| crystal | space group | case | method | migration barrier [eV] |
|---|---|---|---|---|
| perovskite bismuth indate | Pna21 | migration of the oxygen vacancy, ion charge: -2, path: the easiest | ML-r2SCAN on a learned potential's paths | 0.52 |
| ScGa4N5 | P3m1 | N migration by the vacancy mechanism, path: the easiest | ML-r2SCAN on a learned potential's paths | 2.03 |
| Rh2ZnSn | Fm-3m | migration of the rhodium vacancy, path: the easiest | ML-r2SCAN on a learned potential's paths | 2.06 |
| scandium tantalate | I41/a | migration of the scandium vacancy, ion charge: 3, path: the easiest | ML-r2SCAN on a learned potential's paths | 2.74 |
| lanthanum zirconate | Fd-3m | migration of the lanthanum vacancy, ion charge: 3, path: the easiest | ML-r2SCAN on a learned potential's paths | 2.77 |
| post-perovskite CaPtO3 | - | migration of the calcium vacancy, path: the easiest | ML-r2SCAN on a learned potential's paths | 1.35 |
| Ba2ZrO4 | I4/mmm | migration of the barium vacancy, ion charge: 2, path: the easiest | ML-HSE06 on a learned potential's paths | 1.54 |
| Li5AgSe3 | C2/c | migration of the selenium interstitial, path: the easiest | ML-r2SCAN+rVV10 on a learned potential's paths | 0.44 |
| Sr2MnO4 | I41/acd | migration of the strontium interstitial, ion charge: 2, path: the easiest | ML-r2SCAN+U on a learned potential's paths | 1.00 |
| tantalum diarsenide | C2/m | migration of the arsenic vacancy, path: the easiest | ML-r2SCAN on a learned potential's paths | 0.86 |
| RuAg7 | Fm-3m | migration of the silver interstitial, path: the easiest | ML-r2SCAN on a learned potential's paths | 0.16 |
| C10H22O4 | P21/c | migration of the carbon vacancy, ion charge: 3, path: the easiest | ML-r2SCAN on a learned potential's paths | 1.16 |
| Tl2NaCoCl6 | Immm | Na migration by the vacancy mechanism, charge: 1, path: the easiest | ML-r2SCAN+U+rVV10 on a learned potential's paths | 0.79 |
| Ti7CrC8 | Fm-3m | migration of the carbon vacancy, path: the easiest | ML-r2SCAN on a learned potential's paths | 3.49 |
| ordered GaAs0.75P0.25 | P-43m | migration of the gallium vacancy, ion charge: 3, path: the easiest | ML-r2SCAN on a learned potential's paths | 1.98 |
| FeZn | R-3m | Fe migration by the vacancy mechanism, path: the easiest | ML-r2SCAN on a learned potential's paths | 0.90 |
| CdBaO2 | Cmcm | migration of the cadmium vacancy, ion charge: 2, path: the easiest | ML-r2SCAN on a learned potential's paths | 1.44 |
| ZnPdRh2O6 | Cmmm | Zn migration by the vacancy mechanism, path: the easiest | ML-r2SCAN on a learned potential's paths | 0.72 |
| TaSbO4 | C2/c | migration of the oxygen vacancy, ion charge: 2, path: the easiest | ML-HSE06 on a learned potential's paths | 0.74 |
| SrZnB2O5 | C2/c | Zn migration by the vacancy mechanism, charge: 2, path: the easiest | ML-HSE06 on a learned potential's paths | 1.18 |
| magnesium sulphide | P63mc | migration of the magnesium interstitial, ion charge: 2, path: the easiest | ML-r2SCAN on a learned potential's paths | 0.85 |
| Ca6Y2O | P63/mcm | O migration by the vacancy mechanism, path: the easiest | ML-r2SCAN on a learned potential's paths | 2.16 |
| Rh6Sn5 | P4/mmm | migration of the rhodium vacancy, path: the easiest | ML-r2SCAN on a learned potential's paths | 1.85 |
| Sr2BNbS6 | C2/m | migration of the strontium vacancy, ion charge: 2, path: the easiest | ML-r2SCAN on a learned potential's paths | 0.90 |
| C15H17NO3 | P21 | migration of the nitrogen vacancy, ion charge: 2, path: the easiest | ML-HSE06 on a learned potential's paths | 1.28 |
| TiSi2N4 | C2/m | migration of the titanium vacancy, ion charge: 1, path: the easiest | ML-r2SCAN on a learned potential's paths | 2.23 |
| CaIn2SnO6 | R3 | migration of the calcium vacancy, ion charge: 2, path: the easiest | ML-HSE06 on a learned potential's paths | 2.45 |
| Ba2SrAl2N4 | Fmmm | migration of the aluminum interstitial, ion charge: 2, path: the easiest | ML-r2SCAN on a learned potential's paths | 1.02 |
| NaMn(CN)3 | R-3 | N migration by the vacancy mechanism, charge: -3, path: the easiest | ML-r2SCAN on a learned potential's paths | 0.92 |
| TaSb7PdSe14 | P-1 | migration of the palladium vacancy, ion charge: 2, path: the easiest | ML-r2SCAN on a learned potential's paths | 1.48 |
| LaIr4Ga | P6/mmm | La migration by the vacancy mechanism, path: the easiest | ML-r2SCAN on a learned potential's paths | 2.64 |
| C8H20I4N2O2Pb | C2/c | migration of the iodine vacancy, ion charge: 2, path: the easiest | ML-r2SCAN on a learned potential's paths | 0.80 |